# Values estimated by a neural network (not simulated directly)

ML-DFT (r2SCAN) gives Ra6Y2O11 in I-4 a cohesive energy per atom of 5.23 eV/atom.

ML-DFT (r2SCAN) predicts that monoclinic Bi₂Nb₂Si in C2/m has a cohesive energy per atom of 4.64 eV/atom.

ML-r²SCAN+rVV10 gives Cd2NbN3 in C2/c a cohesive energy per atom of 4.36 eV/atom.

ML-DFT (r2SCAN) gives triclinic Ba₈OS₈Se₇Zn₈ in P1 a cohesive energy per atom of 3.96 eV/atom.

ML-DFT (r2SCAN) gives rhombohedral Ga₂Mg₃S₆ in R3c a cohesive energy per atom of 3.84 eV/atom.

ML-DFT (r2SCAN) predicts that monoclinic Hf₃InN₅ in Cm has a cohesive energy per atom of 6.50 eV/atom.

ML-r²SCAN+rVV10 gives orthorhombic O₈V₂W in Cmmm a cohesive energy per atom of 6.14 eV/atom.

ML-DFT (r2SCAN) gives orthorhombic Hf₂Rh₂Sc in Pmmn a cohesive energy per atom of 6.38 eV/atom.

ML-DFT (r2SCAN) gives monoclinic Ag₆Ca₅Cu in P2/m a cohesive energy per atom of 2.81 eV/atom.

ML-r²SCAN+rVV10 gives triclinic C₁₅H₁₃ClN₂O in P1̄ a cohesive energy per atom of 5.09 eV/atom.

ML-DFT (r2SCAN) predicts that orthorhombic Ca₃Mn₅PrSr in Ima2 has a cohesive energy per atom of 2.81 eV/atom.

ML-DFT (r2SCAN) gives TiMn7NbCoRh3 in F-43m a cohesive energy per atom of 4.50 eV/atom.